Task: estimate the ML-r2SCAN+rVV10 with HSE06 band edges result for monolayer molybdenum diselenide on a molybdenum (110) electrode (remark: this method failed a lab check).
Answer: electron barrier 0.76 eV

Task: estimate the ML-r2SCAN+rVV10 with HSE06 band edges result for F-43m GaAs(110) on I-42d AgInS2(110).
Answer: valence offset (film less substrate) 0.96 eV

Q: What does ML-r2SCAN with HSE06 band edges give for the point defect Va(Mg) in CaMgGe2S6 in C2/c (in the growth regime where the defect forms most readily) (remark: further charges may be stable)?
A: The formation energy with Fermi level in mid gap is 1.38 eV.

Q: What does ML-DFT-r2SCAN give for glassy Fe58Co34Hf8 (remark: a learned potential made the glass)?
A: The formation energy is 0.02 eV/atom.

Q: What does ML-DFT-r2SCAN give for Ti7GeO16 in Pc?
A: The bulk modulus is 213 GPa.

Task: estimate the ML-DFT-r2SCAN result for Ga6CoBi2 in P-62m.
Answer: plasma frequency 4.94 eV

Task: estimate the ML-r2SCAN+rVV10 with HSE06 band edges result for ruthenium aluminide (110) on a sodium tantalate (001) (orthorhombic perovskite type) substrate.
Answer: electron barrier 0.34 eV

Task: estimate the ML-r2SCAN+rVV10 result for amorphous In53Al47 oxide (remark: a learned potential made the glass).
Answer: formation energy -2.44 eV/atom

Task: estimate the ML-r2SCAN+rVV10 result for Tl3Sr2PaS6 in C2/m.
Answer: bulk modulus 41.1 GPa

Task: estimate the ML-r2SCAN+rVV10 result for copper (111) on a ruthenium monosilicide (110) (caesium chloride type) substrate (remark: this method failed a lab check).
Answer: work of separation 3.32 J/m²

Task: estimate the ML-r2SCAN+U result for Li4Ni5Fe3O16 in Cm.
Answer: formation energy -1.35 eV/atom

Q: What does ML-r2SCAN+rVV10 give for Zr28Te9Se63 glass (remark: a learned potential made the glass)?
A: The formation energy is -1.03 eV/atom.

Task: estimate the ML-DFT-HSE06 result for Ba2InCrO5 in Imma.
Answer: estimated band gap 2.93 eV

Q: What does an ML model of a dielectric-dependent hybrid+SOC give for NaSbO3/LaAlO3 on Y0.5Bi0.5Ga0.25Lu0.75O3(001) (remark: this method failed a lab check)?
A: The electron barrier from the first layer into the second is 2.91 eV.

Task: estimate the ML-DFT-r2SCAN result for ScZnBi in F-43m.
Answer: estimated band gap 0.00 eV

Q: What does ML-r2SCAN+rVV10 with HSE06 band edges give for Pnma distrontium germanide (001)/Fm-3m lithium fluoride (100)?
A: The valence offset (film less substrate) is 7.04 eV.

Task: estimate the ML-r2SCAN+U and HSE06 result for Sr4O5 in Cmcm.
Answer: static dielectric constant 15.7

Q: What does ML-DFT-r2SCAN give for Y2Mg15Zn2 in R-3m?
A: The estimated band gap is 0.00 eV.

Q: What does ML-r2SCAN with HSE06 band edges give for the SiGe (001)/MgAg interface (remark: this method failed a lab check)?
A: The electron barrier is 0.59 eV.

Task: estimate the ML-DFT-r2SCAN result for Mg2V3Fe3PtRh in P-4m2.
Answer: bulk modulus 131 GPa

Task: estimate the ML model of a dielectric-dependent hybrid+SOC result for PbTiO3/Ba0.5Sr0.5Hf0.25Ti0.75O3 on SrSnO3(001) (remark: this method failed a lab check).
Answer: electron barrier from the first layer into the second 0.15 eV

Task: estimate the ML-DFT-r2SCAN result for the Ti(Ru) alloy at 600 K.
Answer: free energy of segregation to grain boundaries -0.54 eV

Q: What does an ML model of the study of adsorption in HSE06+D4 (starting from r2SCAN's structures) give for the (111) surface plane of Pt (platinum) in Fm-3m?
A: The adsorption energy of OH by HSE06+D4 is 0.66 eV.

Task: estimate the ML-DFT-r2SCAN result for LiGaSi2 in P-1.
Answer: formation energy -0.14 eV/atom

Q: What does ML-DFT-r2SCAN give for the Ru(Ir) alloy at 500 K?
A: The free energy of segregation to grain boundaries is -0.17 eV.

Q: What does ML-r2SCAN+rVV10 give for the (100) surface plane of TaTe4 (tantalum tetratelluride) in P4/mcc?
A: The surface energy is 0.29 J/m2.

Task: estimate the ML-r2SCAN with HSE06 band edges result for the point defect Al(Ge) in BeCdGe2P4 in I-4 (remark: further charges may be stable).
Answer: transition level above valence band (0/-1) 0.03 eV

Q: What does ML-DFT-r2SCAN give for SiO2/HfO2 (amorphous, oxide dipole layer with Rb/Zr = 50/50) (remark: a learned potential made the glass; this method failed a lab check; the HfO2 is largely crystalline)?
A: The threshold shift is -1.154 V.

Task: estimate the ML-DFT-r2SCAN result for Na3Cr4PS10 in P212121.
Answer: formation energy -0.97 eV/atom

Task: estimate the ML-r2SCAN+rVV10 with HSE06 band edges result for R-3 barium hexafluorostannate (11-20)/P63/mmc tungsten diselenide (0001).
Answer: valence offset (film less substrate) -5.90 eV

Q: What does ML-r2SCAN+rVV10 with HSE06 band edges give for Fm-3m NaBr(100) on P63mc ZnO(10-10)?
A: The valence offset (film less substrate) is -0.65 eV.

Task: estimate the ML-r2SCAN+rVV10 result for amorphous Fe91Zr9 oxynitride with 12% N (remark: a learned potential made the glass).
Answer: formation energy -1.93 eV/atom